Q: What does ML-r2SCAN give for amorphous cobalt-hafnium-boron (55 at.% Co, 21 at.% Hf and 24 at.% B) (remark: a learned potential made the glass; the modulus is about 15% above a fully relaxed glass's)?
A: The elastic modulus (E) is 177 GPa.

Task: estimate the ML-r2SCAN result for MgCaSrSb$_{4}$ (101) (P4).
Answer: WF 4.2 eV

Task: estimate the ML-r2SCAN+rVV10 result for Bi$_{2}$O$_{5}$Po (P1).
Answer: ε$_{s}$ 36

Task: estimate the ML-r2SCAN result for the a-SiO$_{2}$/a-HfO$_{2}$ heterostructure with a ternary oxide interlayer of 75 cation% Te and 25 cation% Ac (remark: a learned potential made the glass; this method failed a lab check; the HfO2 is largely crystalline).
Answer: threshold voltage shift -0.75 V

Q: What does ML-r2SCAN give for NiGeSb$_{2}$ (P$\bar{4}$m2)?
A: The bulk elastic modulus is 76 GPa.

Q: What does ML-r2SCAN give for the (112) surface of LiRh3 (I4/mmm)?
A: The DFT-r2SCAN NH$_{3}$ adsorption energy is -1.1 eV.

Q: What does ML-r2SCAN give for Zr3Cu4Si2 on AlN(10-10)?
A: The areal energy density of the interface is 1.8 J/m².

Task: estimate the ML-HSE06 result for Li5Y3PuScO12 (P-1).
Answer: high-frequency dielectric constant ε$_{∞}$ 3.8

Q: What does ML-r2SCAN with HSE06 band edges give for Sr$_{Se}$ in PdSrSe (F$\bar{4}$3m) (Δμ at the growth limit of lowest defect ΔH$_{f}$) (remark: further charges may be stable)?
A: The midgap formation energy is 3.7 eV.

Task: estimate the ML-HSE06 result for C21H28Cl6O3 (P1).
Answer: high-frequency dielectric constant ε$_{∞}$ 2.5

Q: What does ML-r2SCAN+rVV10 with HSE06 band edges give for Au(111) (Fm$\bar{3}$m) deposited on SiC$_{2}$N$_{4}$(111) (Pn$\bar{3}$m) (remark: this method failed a lab check)?
A: The n-type barrier height is 3.7 eV.

Q: What does an ML model of a dielectric-dependent hybrid+SOC give for SrZr0.25Sn0.75O3/SrHfO3 on Ba0.5Ca0.5HfO3(001) (remark: this method failed a lab check)?
A: The VBM of the first layer relative to the second layer is -0.1 eV.

Task: estimate the ML model of a learned potential result for amorphous germanium-antimony-tellurium-selenium (31 at.% Ge, 21 at.% Sb, 42 at.% Te and 6 at.% Se).
Answer: specific mass 5.6 g/cm^3

Q: What does ML-r2SCAN+U give for TaGa$_{2}$ZnO$_{6}$ (011) (P1) (from the bulk band edges)?
A: The ionization potential (IP) is 5.8 eV.

Task: estimate the ML-r2SCAN result for La$_{3}$Cd/a-HfO$_{2}$ (remark: a learned potential made the glass; this method failed a lab check).
Answer: effective work function of the metal on the dielectric 3.3 eV

Q: What does ML-r2SCAN+rVV10 with HSE06 band edges give for a W(110)/matlockite-type BiOCl(001) stack?
A: The n-type barrier height is -0.1 eV.

Task: estimate the ML-HSE06+SOC result for the GaSb/In$_{0.375}$Al$_{0.5}$Ga$_{0.125}$As heterojunction, coherently strained to (001)-oriented InP (remark: this method failed a lab check).
Answer: CBM of the second layer relative to the first layer -0.4 eV

Task: estimate the ML-HSEsol result for Ga$_{3}$P$_{3}$Se$_{8}$S$_{4}$ (I4/mcm).
Answer: E$_{form}$ -0.4 eV/atom

Task: estimate the ML-r2SCAN+rVV10 with HSE06 band edges result for the SrCN$_{2}$(01$\bar{1}$2) (R$\bar{3}$m)/RbBr(110) (Fm$\bar{3}$m) heterojunction.
Answer: VBM of the film relative to the substrate 1.6 eV

Q: What does ML-r2SCAN give for Re$_{3}$Mn/a-ZrO$_{2}$, interfacial oxygen 2 nm⁻² (remark: a learned potential made the glass; this method failed a lab check)?
A: The effective work function of the metal on the dielectric is 4.3 eV.

Task: estimate the ML-r2SCAN result for AgRhCa$_{4}$ (C2/c).
Answer: estimated VBM–CBM gap 0.0 eV

Task: estimate the ML-r2SCAN result for AlZrCa$_{4}$Li$_{12}$As$_{9}$ (I4$_{1}$/a).
Answer: r2SCAN-BTE orientationally averaged lattice thermal conductivity at room temperature in the isotopically pure limit 1.7 W/m·K

Task: estimate the ML-r2SCAN result for the (01-13) surface of SrGaGeH (P3m1) (from the bulk band edges).
Answer: ionization potential (IP) 3.9 eV

Q: What does ML-r2SCAN give for ScCu2Ga on H-terminated diamond(110)?
A: The areal energy density of the interface is 0.3 J/m².

Task: estimate the ML-r2SCAN+rVV10 result for Ca$_{2}$PI(10$\bar{1}$1) (R$\bar{3}$m)/CuAlTe$_{2}$(001) (I$\bar{4}$2d) (remark: this method failed a lab check).
Answer: work of separation 0.5 J/m²

Task: estimate the ML-r2SCAN+rVV10 result for amorphous Al57Ba25Si18 oxide (remark: a learned potential made the glass).
Answer: gravimetric density 3.6 g/cm^3

Q: What does ML-r2SCAN+rVV10 give for C$_{10}$H$_{16}$N$_{10}$OS$_{2}$ (P$\bar{1}$)?
A: The electron effective mass m* is 7 m₀.

Q: What does ML-r2SCAN on a learned potential's paths give for chromium vacancy migration in Cr$_{2}$V$_{3}$P$_{3}$O$_{18}$ (P1) (ion charge: 2, path: the easiest)?
A: The E$_{m}$ is 2.7 eV.

Task: estimate the ML-r2SCAN+rVV10 result for TaN(10$\bar{1}$0) (P$\bar{6}$2m)/Ga$_{2}$AsP(100) (P$\bar{4}$m2) [zincblende (110)] (remark: this method failed a lab check).
Answer: work of separation 2.4 J/m²

Q: What does ML-r2SCAN+rVV10 give for GaCd$_{5}$Pt$_{3}$K (001) (Pmmn)?
A: The specific surface energy is 0.3 J/m².

Task: estimate the ML-DD-RSH-CAM result for Br$_{S}$ in LaPS (Pnma) (remark: further charges may be stable).
Answer: E(+1/0) - E$_{VBM}$ 0.8 eV

Q: What does ML-HSE06+SOC give for the Ge$_{0.78125}$Si$_{0.21875}$/Si heterojunction, coherently strained to (110)-oriented Ge (remark: this method failed a lab check)?
A: The CBM of the second layer relative to the first layer is -0.4 eV.